## TcVSe2 (space group P21/c), (100) surface
ML-r²SCAN results
work function Φ: 4.95 eV

## monoclinic IrMnSb6(0 0 1) slab (space group C2/m, No. 12)
ML-r²SCAN results
work function Φ: 4.63 eV